ML estimates for real and hypothetical materials.

Calculations on SrGaAlTe₄ (P4/nbm) with ML-r2SCAN+rVV10 yield an E_f of -0.94 eV per atom.